Surrogate-model predictions

HfO2 [Pca21], La on Hf's site next to interstitial Hf by surrogate HSE06 hybrid DFT => pair binding energy (energy released on pairing) for neutral pair from neutral constituents 4.57 eV